Rough figures, taken from calculations and perturbed at random

| formula | space group | case | theory | remark | defect-pair binding energy for C_O(+3) + Cu_i(+1) → C_O–Cu_i(+4) [eV] |
|---|---|---|---|---|---|
| monoclinic HfO2 | P21/c | one C atom in place of a host O atom next to Cu at an interstitial site | approximate HSE06 | the host may rearrange around C_O–Cu_i(+4); a level of C_O–Cu_i may be missing | -0.26 |